Every entry in this file is a machine-learned estimate of what the listed functional would return, not a calculated or measured result. Some random noise has been added.

Based on ML-HSE06, the defect-pair binding energy for Ge with Pd at an interstitial site sitting right next to Hf on a host lattice site (remark: all defects neutral) is estimated at about 0.9 eV.
Going by ML-r2SCAN, the film-substrate work of separation (including relaxation, with the impurity remaining on the surface where it is more stable) for La(111) bonded to VB(101) (CrB structure) with an amount of N equivalent to 1/4 ML in between (remark: not checked against measurements) should be 2.37 J/m2.
The ML-r2SCAN prediction for the segregation energy (negative when the best interface site is more stable than a site inside the semiconductor) of a single P atom replacing Si at the TaGe2 (CrSi2 type)/Si(110) interface (remark: an idealized interface) is -1.4 eV.
ML-r2SCAN predicts the segregation energy (negative when the best interface site is more stable than a site inside the semiconductor) for the Sb_Si substitutional defect sitting between the YPb2 film and the SiGe(110) surface (remark: an idealized interface) to be -1.4 eV.
For the interface between Ti(0001) and Bi2O3(-101) (bismite structure) containing a sheet density of 9.9e14 C atoms per cm² (remark: not checked against measurements), ML-r2SCAN gives the relaxed work of separation as about 4.0 J/m2.
If you need the segregation energy (final minus initial energy as the dopant leaves the semiconductor interior for the best interface site) for an interstitial Cu atom sitting between the TiSi (FeB type) film and the SiGe(001) surface (remark: an idealized interface), ML-r2SCAN gives -2.1 eV.
In the case of Sr(111) on N-ended Ta2N(-12-11) (ε-Fe2N structure) with an amount of S equivalent to 1.43 ML where the two meet (remark: not checked against measurements), the relaxed work of separation (impurity left on the energetically preferred surface) from ML-r2SCAN is 0.47 J/m2.
The attachment energy (one extra neutral interstitial joining a neutral cluster, positive if bound) that ML-HSE06 assigns to one F atom in an interstitial position added to a vacancy whose nearest neighbours include one Sb in silicon is about 2.9 eV.
